Estimates, from a fitted model

# ML-estimated volume per atom [Å³]
SrClN3O2C6 = 15.9
LaIn2Ni = 22
(NH4)2KAlF6 = 9.1
Ba2SrC6N6O6 = 12.6
SrYAgTe3 (Cmcm, no. 63) = 30
Ba2NiS3 = 26
ZrCu0.25Au0.75 (Pm-3m, no. 221) = 19.2
Cs0.9Rb0.1Tm2Cu3Se5 = 24
Li3H3SnS5 = 18.5
NbAg7O6 = 14.7
SrTaS2N = 18.8
Hf0.99V0.01O2 = 11.4
NaAlN2O7 = 11.5
LaBNiO = 13.8
CsNiPO4 = 15.9
Rb6Li3Tl2Ga3F20 = 15.2
Mg3Ce3Bi4 = 30
Pb4Br6O = 29
Rb4SnSi0.8Sb5.2 = 40
Er7Ca2Cl12N = 25
As0.3P0.7Cl3 = 28
La3Ge2S8F = 23
EuTa2Cr2H3 = 12.5
Ga4H9ReBr2 = 15.3
PdP0.15As0.85H5Te2O4 = 14.3
Ca5Mn2Bi4O2 = 25
LiAlAsO4(OH) = 9.6
CrSe0.4Te0.6 (P63/mmc, no. 194) = 20
BaAgSO3F3 = 14.7
Ba3DyTa2O9 (P63/mmc, no. 194) = 15.0
P63/mmc DyCd2 = 24
Sc3ClO6 = 12.8